ML-r2SCAN gives EuInPd (0001) (P-3) a r2SCAN-calculated adsorption energy E_ads for NH3 of -0.74 eV.
ML-RPBE gives Al7GaLa3Ru (100) (Cmcm) an O adsorption energy (RPBE) of -2.18 eV.
ML-RPBE gives Au2BaGeSn (10-10) (R-3m) a H adsorption energy (RPBE) of 0.06 eV.
an ML model of the study of adsorption in HSE06 (starting from r²SCAN's structures) gives Rh4Sn6Sr (310) (I-42m) an adsorption energy E_ads of NH3 calculated with the HSE06 hybrid functional of -0.99 eV.
an ML model of the study of adsorption in HSE06 (starting from r²SCAN's structures) predicts that the (011) surface of Na2Pd3O4 (Immm) has a F adsorption energy (HSE06) of -0.26 eV.
ML-r2SCAN predicts that Mg5PdZn2 (100) (I4/mcm) has a r2SCAN-calculated adsorption energy E_ads for H2O of -0.73 eV.
ML-RPBE predicts that HfN2Ti (211) (Fd-3m) has an energy of adsorption of CO (GGA-RPBE) of -1.31 eV.
an ML model of the study of adsorption in HSE06+D4 (starting from r²SCAN's structures) predicts that Au2CrGa3Ti12 (010) (Cm) has an E_ads of H2O (HSE06+D4) of -1.27 eV.
ML-RPBE gives Au4BaGa (010) (C2/m) a N adsorption energy (RPBE) of 1.30 eV.
ML-r2SCAN gives the (110) surface of Pd6In2B (Fm-3m) a r2SCAN-calculated adsorption energy E_ads for CO of -1.41 eV.
an ML model of the study of adsorption in HSE06+D4 (starting from r²SCAN's structures) gives Au2Ga2STe3 (101) (C2) a sulfur adsorption energy E_ads at the HSE06-D4 level of 0.14 eV.
an ML model of the study of adsorption in HSE06 (starting from r²SCAN's structures) predicts that the (001) surface of Ti3NiBi (P21/m) has an adsorption energy E_ads of CO calculated with the HSE06 hybrid functional of -2.54 eV.